Surrogate-model predictions

L12 ScRh3(110) deposited on D03 LaMg3(110) by surrogate r²SCAN+rVV10 -> work of separation 3.74 J/m²
A15 W(100) deposited on tetragonal MoO2(001) by surrogate r²SCAN+rVV10 -> work of separation 4.58 J/m²